Estimated by a model fitted to DFT

low quartz (silicon dioxide), Li-Mg pair (LiSi–MgSi) by ML-HSE06 (remark: shallow levels aren't counted) => charge-state transition level (4-/5-) referenced to the VBM 5.62 eV
3C-SiC (F-43m), Cl on C's site next to Zn on C's site by ML-predicted HSE06 (remark: shallow levels aren't counted) => charge-state transition level (+/0) referenced to the VBM 2.05 eV
m-hafnium dioxide, Y-Cr pair (Y_{Hf}–Cr_{i}) by estimated HSE06 (remark: shallow levels aren't counted) => charge-state transition level (2-/3-) referenced to the VBM 5.67 eV